At the ML-r²SCAN+rVV10 level, monoclinic Ba2Au2Sb (No. 12) shows a solar absorptance of an opaque sample of 58 %.

According to ML-r²SCAN, Mn4Co8Cu3Ag6 (P63/m) has a solar absorptance of an opaque sample of 35 %.

At the ML-r²SCAN level, Ca4NiGe2Pt6Rh9 (R-3m) shows a solar absorptance of an opaque sample of 34 %.

According to ML-r²SCAN, orthorhombic Tl2Si3 (No. 62) has a solar absorptance of an opaque sample of 45 %.

According to ML-r²SCAN, tetragonal Rh2IrAu (No. 123) has a solar absorptance of an opaque sample of 20 %.

At the ML-r²SCAN level, tetragonal Y4Rh2Zn (No. 123) shows a solar absorptance of an opaque sample of 43 %.

At the ML-r²SCAN level, trigonal BaGaSn (No. 156) shows a solar absorptance of an opaque sample of 57 %.

At the ML-r²SCAN level, Y2Co2Te (P63/mmc) shows a solar absorptance of an opaque sample of 56 %.

At the ML-r²SCAN level, Eu2O2Se (I4/mmm) shows a solar absorptance of an opaque sample of 76 %.

At the ML-r²SCAN level, Ca8Ti4Si8Ir5Rh15 (R3m) shows a solar absorptance of an opaque sample of 46 %.

At the ML-r²SCAN+rVV10 level, monoclinic Zr2Ag3 (No. 11) shows a solar absorptance of an opaque sample of 43 %.

At the ML-r²SCAN level, orthorhombic SrY2In6Ga3Pd3 (No. 59) shows a solar absorptance of an opaque sample of 38 %.

At the ML-r²SCAN level, tetragonal Zn4In2Bi (No. 119) shows a solar absorptance of an opaque sample of 16 %.

According to ML-r²SCAN, orthorhombic ThFeB4 (No. 65) has a solar absorptance of an opaque sample of 52 %.

According to ML-r²SCAN+rVV10, rhombohedral Sr3Y3MgH8 (No. 166) has a solar absorptance of an opaque sample of 67 %.

According to ML-r²SCAN, tetragonal Si2RuZn (No. 123) has a solar absorptance of an opaque sample of 46 %.

According to ML-r²SCAN, cubic V6RuAs (No. 200) has a solar absorptance of an opaque sample of 34 %.

According to ML-r²SCAN+rVV10, GaRh2Se6 (P-31m) has a solar absorptance of an opaque sample of 51 %.

According to ML-r²SCAN, SrHf3Ga10Cu8 (Fm-3m) has a solar absorptance of an opaque sample of 38 %.

According to ML-r²SCAN, hexagonal Hf3SnC2 (No. 194) has a solar absorptance of an opaque sample of 46 %.

According to ML-r²SCAN, monoclinic Sc6SiP2Se3 (No. 12) has a solar absorptance of an opaque sample of 60 %.

According to ML-r²SCAN, Am2S2Se (P-3m1) has a solar absorptance of an opaque sample of 74 %.

At the ML-r²SCAN level, monoclinic Mg2K4Au3 (No. 12) shows a solar absorptance of an opaque sample of 33 %.

According to ML-r²SCAN, hexagonal Mg3Ta3Ga10Ge6B9 (No. 174) has a solar absorptance of an opaque sample of 40 %.

According to ML-r²SCAN, rhombohedral In2Ta2NbS6 (No. 155) has a solar absorptance of an opaque sample of 65 %.

According to ML-r²SCAN, trigonal La6Fe23 (No. 156) has a solar absorptance of an opaque sample of 41 %.

At the ML-r²SCAN level, trigonal Mg5In3BPd8 (No. 164) shows a solar absorptance of an opaque sample of 28 %.

At the ML-r²SCAN level, Fe2Te3 (R-3c) shows a solar absorptance of an opaque sample of 47 %.

At the ML-r²SCAN level, orthorhombic Mg3Sc9Cu10 (No. 65) shows a solar absorptance of an opaque sample of 38 %.

At the ML-r²SCAN level, tetragonal Ba4Co4CuPd (No. 139) shows a solar absorptance of an opaque sample of 50 %.

According to ML-r²SCAN, tetragonal Sr2Au3Ga4Ge (No. 115) has a solar absorptance of an opaque sample of 33 %.

At the ML-r²SCAN level, Sc8Si3Sb9Ir14 (Im-3m) shows a solar absorptance of an opaque sample of 51 %.